# Approximate values from a learned model for materials that may not exist

Calculations on In$_{2}$LiS$_{3}$Cl [#212] with ML-r2SCAN+rVV10 yield a hole mass of 2.53 m_e.

Calculations on non-crystalline Zr–Ni–N (36 at.% Zr, 28 at.% Ni and 36 at.% N) with ML-r2SCAN meta-GGA (remark: a learned potential made the glass) yield a density of 6.78 g/cm³.

Calculations on crystalline Cr$_{3}$Ta deposited on amorphous HfO$_{2}$, with 2 interfacial O atoms per nm² with ML-r2SCAN meta-GGA (remark: a learned potential made the glass) yield a unrelaxed work of separation of 3.26 J/m².

Calculations on Bi$_{2}$O$_{2}$Se(112) covered by BP(110) with ML-r2SCAN+rVV10 with HSE06 band edges yield a valence offset (film less substrate) of 0.50 eV.